Estimates, from a fitted model

For each compound: ML-estimated average volume per atom [Å³]; ML-estimated Debye θ [K]
Pd2TiCl2O3 (P4/mbm), 16.3 280
KEr$_{2}$Ag$_{3}$S$_{5}$, 22 240
CuLaO8Sc2, 12.5 450
La$_{3}$GeBr$_{3}$, 33 200
MgH$_{5}$C$_{5}$I$_{3}$O$_{6}$, 16.1 200
Ba2P2CoHSe9, 26 180
Ag$_{2}$Bi$_{3}$S$_{2}$I$_{7}$, 34 120
Yb$_{2}$Sn$_{2}$Pd$_{3}$, 20 190
LuZn4, 17.3 300
Mo$_{2}$PbS$_{2}$O$_{11}$ (P$\bar{1}$, #2), 14.1 290
Li$_{3}$WClO$_{4}$, 13.8 330
KCoS$_{2}$, 22 290
Nd2TeBr2O11, 15.3 300
As6Pd11O26, 13.6 290
Na$_{3}$CoO$_{2}$, 15.4 360
HoSnAu$_{2}$, 21 160
KSb$_{2}$Fe$_{2}$, 24 190
MgAgV$_{3}$O$_{9}$, 13.5 380
PrH$_{22}$Se$_{4}$O$_{10}$Cl$_{3}$ (P$\bar{1}$, #2), 12.0 270
TmFeSi$_{2}$O$_{7}$, 11.4 560
YbCuSb, 22 240
TmGe2I6Br3O, 37 110
CuIn$_{0.73}$Al$_{0.27}$Te$_{2}$, 29 200
Au2Cl9Rb3, 29 140
Rb$_{2}$Mo$_{2}$W$_{3}$O$_{16}$, 14.8 300
Ti$_{4}$C$_{5}$, 10.4 880
H$_{9}$SeC$_{3}$SbBr$_{4}$, 16.5 160
Ca$_{3}$Zn$_{2}$Ge$_{4}$, 22 320
Rh$_{0.2}$Co$_{0.8}$, 11.8 420
RbSb$_{3}$S$_{5}$, 27 180
Sr$_{2}$H$_{4}$OPF, 13.9 330
ScPd$_{2}$Si, 15.4 300